Neural-network predictions (not simulated directly):

Task: estimate the ML-r2SCAN+rVV10 result for MnTeSe2 (P2/m).
Answer: formation enthalpy -0.44 eV/atom

Q: What does ML-r2SCAN give for Zr3TaFe4B8 (Pm)?
A: The formation enthalpy is -0.64 eV/atom.

Task: estimate the ML-r2SCAN result for CaCo3P2 (P-1).
Answer: formation enthalpy -0.68 eV/atom

Q: What does ML-r2SCAN give for Al3VO7 (R3m)?
A: The formation enthalpy is -3.04 eV/atom.

Task: estimate the ML-r2SCAN+rVV10 result for Ir3Ge2Te (P21/m).
Answer: formation enthalpy -0.17 eV/atom

Q: What does ML-r2SCAN give for VMn2Ru3 (P4/mmm)?
A: The formation enthalpy is -0.26 eV/atom.

Task: estimate the ML-rev-vdW-DF2 result for MgTaO (P21/m).
Answer: formation enthalpy -1.71 eV/atom

Q: What does ML-r2SCAN give for V12GaAl3 (Pmmm)?
A: The formation enthalpy is -0.19 eV/atom.